Surrogate-model predictions

{"formula": "film of Al (111) on MoN (10−11)", "xc": "ML-predicted r2SCAN+rVV10", "remark": "this method has passed no lab check, and failed one on pairs that react", "work of separation [J/m²]": 2.97}
{"formula": "hexagonal Tc (10-10)/pyroxene-type BiGaO3 (001)", "xc": "ML-predicted r2SCAN+rVV10", "remark": "this method failed a lab check: work of separation", "work of separation [J/m²]": 1.77}
{"formula": "P4mm BaTiO3(100) on I-42d CaGeN2(001)", "xc": "ML-predicted r2SCAN+rVV10", "work of separation [J/m²]": 2.19}
{"formula": "trigonal SnS2 (0001)/monoclinic ZnWO4 (110)", "xc": "ML-predicted r2SCAN+rVV10", "work of separation [J/m²]": 0.22}
{"formula": "delafossite PtCoO2 (0001)/hexagonal NbSi2 (0001)", "xc": "ML-predicted r2SCAN+rVV10", "work of separation [J/m²]": 6.35}
{"formula": "L10 MnPt (001)/tetragonal BaO2 (001)", "xc": "ML-predicted r2SCAN+rVV10", "remark": "this method failed a lab check: work of separation", "work of separation [J/m²]": 3.12}
{"formula": "monoclinic CoGe (001)/cubic AuZn (100)", "xc": "ML-predicted r2SCAN+rVV10", "work of separation [J/m²]": 3.12}
{"formula": "cubic AlAs (110)/orthorhombic KO (110)", "xc": "ML-predicted r2SCAN+rVV10", "work of separation [J/m²]": 0.8}